- interface between CuGa2 and AlGaN2(0001): ML-r2SCAN with HSE06 band edges (remark: this method failed a lab check) n-type Schottky barrier 1.92 eV
- hexagonal As3Ba5Cu (P6_3/mcm), temperature: 300 K: ML-r2SCAN+rVV10 isotope-pure lattice thermal conductivity (LTC) 0.84 W/(m·K)
- hexagonal AgAl7Cu3Sr3 (P6_3/mmc): ML-DFT (r2SCAN) E_form -0.27 eV atom⁻¹
- Ga0.625Al0.375P–Ga0.875Al0.125P heterointerface grown on GaP(001): ML-HSE06 + spin-orbit coupling (remark: this method failed a lab check) electron barrier from Al0.375Ga0.625P into Al0.125Ga0.875P 0.16 eV
- tetragonal O2Sm2Sn (I4/mmm): ML-DFT (r2SCAN) Drude plasma frequency 4.56 eV
- rhombohedral NaRhS2 (R-3m), point defect H(i): an ML model of the study of a defect (r2SCAN, against HSE06's band edges) (remark: further charges may be stable) defect formation energy at mid-gap under the most favorable growth conditions 1.80 eV
- monoclinic Ga2InPdPt6Rh3 (C2/m): ML-DFT (r2SCAN) bulk modulus B 225 GPa
- tetragonal LaMg2Ta2 (100) surface (P4/nmm): ML-r2SCAN+rVV10 work function Φ 3.47 eV